ML estimates for possibly hypothetical materials

ML-r2SCAN+rVV10 gives a PtTe2 contact to ML BiOBr a W_ad (unrelaxed) of 0.22 J m-2.